Values estimated by a neural network for real and hypothetical materials

compound; space group; system; method; result
Cu₂GaBSe₄; I4̄, no. 82; temperature: 300; ML-DFT-r2SCAN; Tr(κ_L)/3 of the isotopically pure material at room temperature (BTE, r2SCAN functional) 5.5 W/(m·K)
CsGaHP3O10; C2; at 300 K; ML-DFT-r2SCAN; lattice thermal conductivity without isotope scattering 1.54 W/(m·K)
CsTa₂Ag₂B₂SbO₁₂; Pmn2₁, no. 31; T = 300 K; ML-DFT-r2SCAN; lattice thermal conductivity without isotope scattering 1.69 W/(m·K)
Lu14TaI8Br39; C2/c; temperature: 300; ML-r2SCAN+rVV10; Tr(κ_L)/3 of the isotopically pure material at room temperature (BTE, r2SCAN functional) 0.38 W/(m·K)
Sr₃La₈Ge₇WN₁₉; C2/c, no. 15; temperature: 300; ML-DFT-r2SCAN; Tr(κ_L)/3 of the isotopically pure material at room temperature (BTE, r2SCAN functional) 1.88 W/(m·K)
YZn₃P₃; P6₃/mmc, no. 194; -; ML-r2SCAN+rVV10; Tr(κ_L)/3 of the isotopically pure material at room temperature (BTE, r2SCAN functional) 4.7 W/(m·K)
LiCaP₃O₉; P1̄, no. 2; T = 300 K; ML-DFT-r2SCAN; lattice thermal conductivity without isotope scattering 2.24 W/(m·K)
KVTeO₆; Cc, no. 9; T = 300 K; ML-DFT-r2SCAN; lattice thermal conductivity without isotope scattering 1.69 W/(m·K)
Na₃Sc₃PuS₈; R3̄m, no. 166; -; ML-DFT-r2SCAN; Tr(κ_L)/3 of the isotopically pure material at room temperature (BTE, r2SCAN functional) 2.75 W/(m·K)
olivine-type CaFeSiO₄; -; T = 300 K; ML-DFT-r2SCAN; lattice thermal conductivity without isotope scattering 4.7 W/(m·K)
NaAgIn₂O₄; I4̄, no. 82; -; ML-DFT-r2SCAN; Tr(κ_L)/3 of the isotopically pure material at room temperature (BTE, r2SCAN functional) 2.40 W/(m·K)
SrIn2GeO6; P-1; at 300 K; ML-DFT-r2SCAN; lattice thermal conductivity without isotope scattering 3.8 W/(m·K)
CuAu₂PO₄; P1, no. 1; T = 300 K; ML-DFT-r2SCAN; lattice thermal conductivity without isotope scattering 1.55 W/(m·K)
AgVAsO₆; C2/c, no. 15; T = 300 K; ML-DFT-r2SCAN; lattice thermal conductivity without isotope scattering 6.8 W/(m·K)
TaON; P2₁/c, no. 14; -; ML-DFT-r2SCAN; Tr(κ_L)/3 of the isotopically pure material at room temperature (BTE, r2SCAN functional) 24.0 W/(m·K)
ErGd₂O₄Cl; P4/mmm, no. 123; T = 300 K; ML-DFT-r2SCAN; lattice thermal conductivity without isotope scattering 5.8 W/(m·K)